None of the values below was calculated or measured; each is a machine-learned estimate of what the named method would yield. Some random noise has been added.

Property: neutral-state binding energy; system: a single Ti interstitial directly beside a single Cu interstitial in rutile SnO2; estimated HSE06 value: 0.45 eV.
Applied to La2O3 (P-3m1) containing Bi on the O sublattice and a vacant O site as nearest neighbours, estimated HSE06 gives the binding energy (drop in energy from two distant neutral defects to one neutral pair) as about 3.6 eV.
This section concerns a single Y atom replacing Zn directly beside a vacant Ga site in InGaZnO4 (P2/m), whose neutral-pair binding energy in estimated HSE06 is 2.8 eV.
The estimated HSE06 result for the pair dissociation energy (energy needed to split the neutral pair into isolated neutral defects) of a single Y atom replacing Sn adjacent to a vacancy on the O sublattice in SnO2 is about 3.0 eV.
Note that the estimated HSE06 binding energy (drop in energy from two distant neutral defects to one neutral pair) for a single In vacancy in the first coordination shell of the Sr_In substitutional defect in zinc-blende InP is 1.1 eV.
